formula, symmetry, theory, lowest plasma frequency [eV]
Ca6Cu2Pr7, C2/m, ML-r²SCAN, 1.38